Learned estimates of DFT results (not first-principles results).

Formula; Space group; Functional; Compression modulus [GPa]
Pd4Ti; Cmmm; ML-r²SCAN; 187
Y6Pt2Al; Immm; ML-r²SCAN; 65
Mg2ZrO4; Imma; ML-r²SCAN; 146
MgRu6Si5; Immm; ML-r²SCAN; 257
Pt4AlP3Te4; P1; ML-r²SCAN+rVV10; 100
KRh2P2; I4/mmm; ML-r²SCAN; 61
In2O2; Pnma; ML-r²SCAN; 72
PbYTe4; P4/nbm; ML-r²SCAN+rVV10; 42
SrBi2F8; C2/m; ML-r²SCAN; 77
KSrCl3; R-3; ML-r²SCAN; 19
LaIr6Si4; P-6m2; ML-r²SCAN; 251
Ni8FeB15O32; P1; ML-r²SCAN+U; 206
La2Al6Si; Fm-3m; ML-r²SCAN; 72
Cs2Cu6S5; C222; ML-r²SCAN+rVV10; 46
Mn4Au3; P6/mmm; ML-r²SCAN; 112
BaCaSiWSe3S4; P21/m; ML-r²SCAN+rVV10; 32